# Output of a DFT surrogate (not calculations)

amorphous 24.7Ga2O3-36TiO2-30.7SnO2-8.7B2O3 (mol%) by ML-r²SCAN+rVV10 (remark: a learned potential made the glass) → mean bond length 1.91 Å
amorphous Ta63Zn37 oxide by ML-r²SCAN+rVV10 (remark: a learned potential made the glass) → mean bond length 1.97 Å
amorphous 66BaO-34MgO (mol%) by ML-r²SCAN+rVV10 (remark: a learned potential made the glass) → mean bond length 2.54 Å
a-Ge28Sn11S45Se16 by ML-r²SCAN+rVV10 (remark: a learned potential made the glass) → mean bond length 2.38 Å